# Estimates from a network trained on simulations (not calculations)

Calculations on melt-quenched amorphous gallium-arsenic-antimony (15 at.% Ga, 65 at.% As and 20 at.% Sb) with ML-HSE06 (remark: a learned potential made the glass) yield a predicted gap without tail states of 1.61 eV.

With ML-r2SCAN+rVV10, we obtain for monolayer WSi2N4/Td-MoTe2 a unrelaxed work of separation of 0.27 J/m².

Calculations on Na2CaBi2Sb4O15 in Cmc21 with ML-r²SCAN yield a mean lattice thermal conductivity with one isotope of each element at 300 K by the Boltzmann equation in r2SCAN of 2.02 W/(m K).

Calculations on a tetragonal ScPt2In7(103) slab in I4/mmm, #139 with ML-r²SCAN yield a surface energy of 0.96 J/m2.

With ML-r2SCAN with HSE06's shift, we obtain for amorphous Zn56Si29Li15 oxide (remark: a learned potential made the glass; this method failed a lab check) a predicted Tauc gap of 3.60 eV.

Calculations on tetragonal ordered Y3InSi0.5Sn1.5 in P4/m, #83 with ML-r²SCAN yield a predicted band gap of 0.00 eV.

With ML-HSE06, we obtain for rhombohedral Cs4SiS4 in R32, #155 a predicted band gap of 3.76 eV.

With ML-r2SCAN+rVV10, we obtain for rhombohedral Co2BPSe6 in R3, #146 a mean electron mass of 1.88 m_e.